Estimated by a model fitted to DFT

Pnma SrGd2O4(100) on R-3m RbLuSe2(0001) | ML-r2SCAN+rVV10 | ideal work of separation (W_sep): 0.9 J m-2
CuGaS₂(101) on a ZnCN₂(110) substrate | ML-r2SCAN+rVV10 | ideal work of separation (W_sep): 1.1 J m-2
CaO(100) on a ScAuSn(100) substrate | ML-r2SCAN+rVV10 | ideal work of separation (W_sep): 0.7 J m-2
CoPt(101) on an AlInN₂(110) [wurtzite (10-10)] substrate | ML-r2SCAN+rVV10 (remark: this method failed a lab check: work of separation) | ideal work of separation (W_sep): 1.9 J m-2